Predictions of a model fitted to DFT (not simulated directly).

ML-r²SCAN+rVV10 with HSE06 band edges run on P6_3cm YInO3 (10-10) covered by P4_2/mnm V8N (110) (remark: this method failed a lab check) finished: Schottky barrier height for electrons = 0.13 eV
ML-r²SCAN+rVV10 with HSE06 band edges run on R-3c LaAlO3 (10-14) covered by Cmcm CrB (021) (remark: this method failed a lab check) finished: Schottky barrier height for electrons = 1.37 eV
ML-r²SCAN+rVV10 with HSE06 band edges run on R-3m Sr3P2O8 (0001) covered by P-31c Ti3O (10-10) (remark: this method failed a lab check) finished: Schottky barrier height for electrons = 1.92 eV
ML-r²SCAN+rVV10 with HSE06 band edges run on P-3m1 Mg3Sb2 (10-11) covered by Pm-3m LuMg (111) (remark: this method failed a lab check) finished: Schottky barrier height for electrons = -0.10 eV
ML-r²SCAN+rVV10 with HSE06 band edges run on Pnma Sr2Ge (100) covered by Fm-3m Cu (110) (remark: this method failed a lab check) finished: Schottky barrier height for electrons = 0.20 eV
ML-r²SCAN+rVV10 with HSE06 band edges run on I4/mcm Nb5Ge3(110) on R-3 CaPdF6(01-12) (remark: this method failed a lab check) finished: Schottky barrier height for electrons = 0.98 eV
ML-r²SCAN+rVV10 with HSE06 band edges run on Pnma BaCl2 (001) covered by Pnma CoB (210) (remark: this method failed a lab check) finished: Schottky barrier height for electrons = 2.99 eV
ML-r²SCAN+rVV10 with HSE06 band edges run on Pnma Ni2Si(101) on P4/nmm Ba2OTe(001) (remark: this method failed a lab check) finished: Schottky barrier height for electrons = 0.58 eV
ML-r²SCAN+rVV10 with HSE06 band edges run on Pnma TiSi(210) on C2221 Y3TaO7(100), fit 2 (remark: this method failed a lab check) finished: Schottky barrier height for electrons = 1.44 eV
ML-r²SCAN+rVV10 with HSE06 band edges run on R-3m UO2F2 (0001) covered by Fd-3m LaPt2 (111) (remark: this method failed a lab check) finished: Schottky barrier height for electrons = 0.67 eV
ML-r²SCAN+rVV10 with HSE06 band edges run on I4/mmm Sr3Ti2O7 (001) covered by R-3m Sb (0001) (remark: this method failed a lab check) finished: Schottky barrier height for electrons = 2.30 eV
ML-r²SCAN+rVV10 with HSE06 band edges run on Cmcm Y3Ge4(001) on Cmcm SnSe(010) (remark: this method failed a lab check) finished: Schottky barrier height for electrons = -0.07 eV
ML-r²SCAN+rVV10 with HSE06 band edges run on Pm-3m KMgF3 (100) covered by Pm-3m LuMg (100) (remark: this method failed a lab check) finished: Schottky barrier height for electrons = 1.98 eV
ML-r²SCAN+rVV10 with HSE06 band edges run on Fd-3m ZrMo2(111) on C2/m As2Te3(001) (remark: this method failed a lab check) finished: Schottky barrier height for electrons = 0.18 eV
ML-r²SCAN+rVV10 with HSE06 band edges run on Ia-3 Dy2O3 (110) covered by Pnma NiSi (001) (remark: this method failed a lab check; 4f levels left out) finished: Schottky barrier height for electrons = 1.34 eV
ML-r²SCAN+rVV10 with HSE06 band edges run on Pca2_1 Bi2MoO6 (120) covered by Pm-3m Ni3Si (100) (remark: this method failed a lab check) finished: Schottky barrier height for electrons = 0.33 eV